Estimates, from a fitted model

For each compound: ML-estimated band gap [eV]; ML-estimated shear modulus [GPa]
As1 Cl1 Li6 S5 = 2.9 15.8
Ba4 Nb6 O19 = 3.4 67
BiV₂O₃.₉₉S₀.₀₁ = 0.8 57
NaGaS0.8Se1.2 = 2.9 14.0
Gd₀.₈Er₀.₂In₃S₆ = 1.2 28.4
Br3 Cs1 Pt6 S8 = 1.5 15.5
Al1 Co3 O6 = 2.0 93
CsCd₃.₉₆In₅Sn₀.₀₄Se₁₂ = 1.8 13.5
Nb2 O7 Zr1 = 3.4 66
CuGa₀.₂₈In₀.₇₂Te₂ = 1.1 21.0
Cd1 Se4 Si1 Sr1 = 2.9 18.8
Mn1 O4 Te1 = 2.5 55
Mg₀.₈₄Zn₀.₁₆WO₄ = 4.1 64
Al₀.₉₅In₀.₀₅As₀.₇₅Sb₀.₂₅ = 1.7 37.5
Cd1 Na6 S4 = 2.9 16.5
Cl1 Ge1 O1 = 4.4 11.4
Cr1 Sn1 Te3 = 0.20 16.6
In0.6Ga2.4Ag3SiSe8 = 2.0 17.5
Li2FeS1.9Se0.1O8 = 3.1 30.8
PbFCl₀.₀₁I₀.₉₉ (P4/nmm) = 2.8 12.0
Ho1 In1 O3 = 3.7 65
KCuS5 = 1.7 10.3
Ag1 F20 Nb3 Zn3 = 3.0 16.9
Ag3 Bi3 S3 Se6 Y2 = 0.8 21.5
AgGaSe₁.₉₉S₀.₀₁ = 1.8 17.5
RbIn₅Se₅.₅₈S₀.₄₂ = 1.6 13.2
Ir₀.₅₆₉₅Cr₀.₁₀₀₅S₂ = 1.3 50
V2GaFeO8 = 2.0 47.6
Ca₀.₀₈Zn₀.₉₂P₂N₄ = 4.6 91
B4 Gd1 Nd1 O13 Sr4 = 5.9 44.4
Ti₀.₉₉V₀.₀₁O₂ = 3.2 102
Cu2 S3 Te1 = 1.3 22.5